Approximate values from a learned model for possibly hypothetical materials:

formula; symmetry; case; functional; result
monocalcium aluminate; R-3m, no. 166; (0001)-oriented surface; an ML model of the study of adsorption in HSE06 (starting from r2SCAN+rVV10's structures); DFT-HSE06 adsorption energy of atomic oxygen 3.80 eV
Mn2RhO6; P-31m; (0001) surface; ML-RPBE; hydrogen adsorption energy calculated with the RPBE functional -0.98 eV
Ba4InSi; P-1; (001) surface; ML-DFT (r2SCAN); DFT-r2SCAN CO adsorption energy -1.36 eV
ordered Ti0.25Zr0.75N; Pm-3m, no. 221; (100)-oriented surface; an ML model of the study of adsorption in HSE06 (starting from r2SCAN's structures); E_ads of OH (HSE06) -1.61 eV